Learned estimates of DFT results for real and hypothetical materials:

When monoclinic GeNa4Se16Ti3Tl4 in Cm is calculated with ML-r2SCAN+rVV10, the compression modulus is 26.0 GPa.
When a (111)-oriented surface of tetragonal Al2HfZn in P4/mmm is calculated with ML-RPBE, the ΔE_CO* (RPBE) is -1.31 eV.